Estimated by a model fitted to DFT

{"compound": "bixbyite Y2O3", "system": "Lu on Y's site next to interstitial Cl", "method": "ML-HSE06", "energy released by the reaction Lu_Y(0) + Cl_i(0) → Lu_Y–Cl_i(0) [eV]": 0.19}
{"compound": "bixbyite In2O3", "system": "Li on In's site next to Ti on In's site", "method": "surrogate HSE06", "binding energy with the Fermi level at the conduction band's bottom [eV]": 1.02}
{"compound": "wurtzite AlN", "space_group": "P63mc", "system": "Nb substituting for Al beside a Cl_N substitution", "method": "surrogate HSE06", "binding energy (attraction positive) for Cl_N(+2) + Nb_Al(+1) → Cl_N–Nb_Al(+3) [eV]": -0.82}
{"compound": "antiferrodistortive SrTiO3", "system": "nearest-neighbor pair of O replacing a Ti atom and Ca at a Ti site", "method": "ML-estimated HSE06", "binding energy for all-neutral constituents [eV]": 1.27}